{"formula": "Ti2Sr3O6(101) surface", "sg": "No. 139", "xc": "ML-r2SCAN+rVV10", "γ_surf [J/m^2]": 1.16}
{"formula": "La2Ni4SnGe3", "sg": "P-4m2", "xc": "ML-DFT-r2SCAN", "predicted electronic band gap [eV]": 0.00}